Machine-learning estimates, not calculations

At the ML-estimated HSE level, a nearest-neighbor Si_Hf–In_Hf pair in ordered Hf0.5Zr0.5O2 (Pc, monoclinic) (ordered mixed crystal) (remark: shallow levels aren't counted) shows an E_CBM - E(2+/1+) of 5.15 eV. According to ML-predicted HSE, a nearest-neighbor Se_i–Ta_Zn pair in zinc-blende ZnSe (remark: shallow levels aren't counted) has a donor ionization energy (1+/0) of 0.33 eV. At the ML-HSE level, a nearest-neighbor V_O–B_Al pair in α-aluminum(III) oxide (remark: shallow levels aren't counted) shows an E_CBM - E(2-/4-) of 0.13 eV. According to estimated HSE, a nearest-neighbor Zn_Si–C_O pair in α-quartz silicon(IV) oxide (remark: shallow levels aren't counted) has a donor ionization energy (1+/0) of 4.32 eV. According to ML-predicted HSE, a nearest-neighbor V_O–Li_Sn pair in tetragonal rutile tin(IV) oxide (remark: shallow levels aren't counted) has an E_CBM - E(2+/1+) of 2.57 eV. At the surrogate HSE level, a nearest-neighbor Mg_Si–B_Ge pair in zinc-blende Si0.5Ge0.5 (ordered mixed crystal) (remark: shallow levels aren't counted) shows an E_CBM - E(2-/3-) of 0.23 eV. At the ML-predicted HSE level, a nearest-neighbor Cl_C–Cl_C pair in 4H-carborundum (remark: shallow levels aren't counted) shows an E_CBM - E(6+/4+) of 2.54 eV. At the surrogate HSE level, Ge on La's site next to interstitial Mn in hexagonal La2O3 (P-3m1) (remark: shallow levels aren't counted) shows an E_CBM - E(4+/3+) of 3.17 eV. At the estimated HSE level, a nearest-neighbor Hf_Ga–C_Ga pair in zinc-blende gallium monoarsenide (F-43m, cubic) (remark: shallow levels aren't counted) shows an E_CBM - E(2+/0) of 0.47 eV. At the surrogate HSE level, a nearest-neighbor Si_Hf–Fe_Si pair in hafnon (hafnium(IV) silicate) (remark: shallow levels aren't counted) shows a donor ionization energy (1+/0) of 6.08 eV. At the ML-predicted HSE level, a nearest-neighbor Te_N–Si_N pair in β-trisilicon tetranitride (remark: shallow levels aren't counted) shows an E_CBM - E(2+/0) of 3.08 eV. At the ML-HSE level, Cu on Si's site next to Ni on Zr's site in ZrSiO4 (I41/amd) (remark: shallow levels aren't counted) shows an E_CBM - E(0/1-) of 5.08 eV. According to ML-HSE, interstitial Cr next to interstitial H in cubic BAs (F-43m) (remark: shallow levels aren't counted) has a donor ionization energy (1+/0) of 1.43 eV. At the ML-HSE level, Be on Zr's site next to Y on Zr's site in monoclinic ZrO2 (P21/c) (remark: shallow levels aren't counted) shows a donor ionization energy (1+/0) of 4.5 eV. At the ML-HSE level, F on O's site next to interstitial K in monoclinic HfO2 (P21/c) (remark: shallow levels aren't counted) shows an E_CBM - E(0/2-) of 0.08 eV. According to ML-HSE, As on Be's site next to I on O's site in wurtzite BeO (P63mc) (remark: shallow levels aren't counted) has an E_CBM - E(2-/4-) of 0.25 eV. At the ML-predicted HSE level, S on N's site next to interstitial Ni in BN (F-43m) (remark: shallow levels aren't counted) shows an E_CBM - E(0/1-) of 1.08 eV. At the ML-predicted HSE level, Ge on C's site next to Se on C's site in C (Fd-3m) (remark: shallow levels aren't counted) shows an E_CBM - E(2+/1+) of 2.9 eV.